Q: What does ML-r2SCAN+rVV10 give for double-layer GeTiSe (remark: this method failed a lab check)?
A: The reversible work of separation per unit interface area is 0.463 J m⁻².

Q: What does ML-r²SCAN give for orthorhombic Pd5Ga2Al in Pbam?
A: The formation energy per atom is -0.71 eV per atom.